Estimates, from a fitted model

# ML-estimated compression modulus [GPa]; ML-estimated total thermal conductivity [W/(m K)]; ML-estimated heat of formation [eV/atom]; ML-estimated shear modulus [gigapascals]
Ca2YBi2 is 45.1 1.52 -0.95 27.3
PdCl is 35.2 5.7 -0.47 11.6
Ti2SnW is 148 15.0 -0.33 61
Sc3Fe8Ta is 150 14.8 -0.23 71
BaZnAsCl is 43.5 1.45 -1.52 24.3
Ba2Mg3F10 is 63 2.32 -4.00 35.1
LiNd3FeAs4 is 68 1.48 -1.21 40.6
Pd2W3N is 346 18.7 -0.17 129